formula; space group; case; functional; remark; result
Cu₂VO₃(AsO₄); Cm, monoclinic; -; ML-r2SCAN and HSE06; -; ε_s 10.7
SrAgAsO₄; Cmcm, orthorhombic; Br_O center; ML-hybrid DFT (HSE06); further charges may be stable; (+/0) level relative to the valence band maximum 2.24 eV
film of NiW on a-ZrO₂; -; -; ML-DFT (r2SCAN); a learned potential made the glass; rigid work of separation 2.56 J m-2
Sc₂Te₂S; P2₁/m, monoclinic; (100) surface plane, from the bulk band edges; ML-hybrid DFT (HSE06); -; IP 5.40 eV